ML estimates for real and hypothetical materials

RbSbS₂ (P1̄), diffusion of interstitial Rb, ion charge: 2, path: the easiest / ML-HSE06 on a learned potential's paths / migration barrier 0.20 eV
SrTaNbN (P-6m2), Sr migration by the interstitial mechanism, path: the easiest / ML-r²SCAN on a learned potential's paths / migration barrier 0.29 eV
Pd₅ScP (P4/mmm), Sc vacancy (Vac_Sc) diffusion, path: the easiest / ML-r²SCAN on a learned potential's paths / migration barrier 2.63 eV
Sr₆TeSe₃S₂ (C2/m), diffusion of interstitial Sr, ion charge: 1, path: the easiest / ML-r²SCAN+rVV10 on a learned potential's paths / migration barrier 0.98 eV